Neither calculated nor measured, every value below is a machine-learned model's estimate of what the named method would find. Some random noise has been added.

Estimated HSE06 hybrid DFT total binding energy (neutral cluster relative to all its separate neutral parts, positive if bound) for a vacant site bordered by two Ge and two In in substitutional positions in diamond cubic elemental silicon: 4.55 eV.
Going by estimated HSE06 hybrid DFT, the total binding energy for a vacant site bordered by two B and two N in substitutional positions in diamond-cubic Ge (Fd-3m) (remark: all defects neutral) should be 3.4 eV.
[estimated HSE06 hybrid DFT] The trapping energy (energy released when the neutral cluster binds one more neutral interstitial) for Ta at an interstitial site added to a dopant-vacancy complex of composition Si4V in diamond-cubic germanium (Fd-3m) is about 4.13 eV.
Note on an extra Li atom between lattice sites attached to a vacancy decorated with three Be on adjacent substitutional sites in Si (silicon): interstitial trapping energy (energy before capture minus energy after, neutral charge states throughout) with estimated HSE06 hybrid DFT is about 1.8 eV.
Checked the estimated HSE06 hybrid DFT vacancy-dopant cluster binding energy (amount by which the neutral cluster lies below all its isolated neutral parts) for a vacancy whose nearest neighbours include one Se and three N in germanium and got about 7.5 eV.
Property: sequential binding energy (energy with which the preformed neutral cluster holds one further neutral interstitial); system: the vacancy-centred Si2V cluster in diamond-cubic Ge (Fd3̄m, no. 227) with Pd at an interstitial site attached; estimated HSE06 hybrid DFT value: 3.6 eV.
The estimated HSE06 hybrid DFT functional places the pairing energy for neutral defects (isolated defects minus complex) for Nb on Ge's site next to interstitial S in zinc-blende SiGe (F-43m, an ordered alloy) at about 2.5 eV.
